Machine-learning estimates, not calculations

{"compound": "Rh(111) on MgAl2O4(001) (spinel structure)", "method": "surrogate r2SCAN+rVV10", "remark": "this method failed a lab check: a work of adhesion's change between two substrates", "work of separation W_sep [J m⁻²]": 1.1}